# Properties predicted by machine learning for materials that may not exist

* amorphous Ge76Sb15Te9: ML-r2SCAN+D3 (remark: a learned potential made the glass) E_form 0.0 eV per atom
* amorphous Si0.68La0.27Ti0.05OxNy (N/(N+O) = 0.35): ML-r2SCAN meta-GGA (remark: a learned potential made the glass) E_form -2.5 eV per atom